ML-r2SCAN meta-GGA gives Sr10Ga6BrClO18 (space group Pm) (remark: without LO-TO splitting) a highest phonon wavenumber at q = 0 (without LO–TO splitting) of 750 cm⁻¹.

ML-r2SCAN meta-GGA predicts that NiHf2S4 (space group P-1) (remark: without LO-TO splitting) has a highest phonon wavenumber at q = 0 (without LO–TO splitting) of 375 cm⁻¹.